Compound & Space group & Functional & Hole mass [m_e] \\
\hline
CrSeI & Pnma & ML-r2SCAN+rVV10 & 1.0 \\
UBr2Cl2 & C2/m & ML-r2SCAN+rVV10 & 16 \\
C2H10Na2N2O8S2 & C2/c & ML-r2SCAN+rVV10 & 15 \\
YZn3P3 & P63/mmc & ML-DFT (r2SCAN) & 0.4 \\